# Predictions of a model fitted to DFT (not simulated directly)

Within ML-r²SCAN+U, RbMn(CO₃)₂ (space group P1̄, no. 2) is found to have an effective hole mass of 8.3 m_e.
Ca3Hf4Zr10Fe3N17 (space group Pmmm) was studied in ML-r²SCAN, where its elastic shear modulus equals 147 GPa.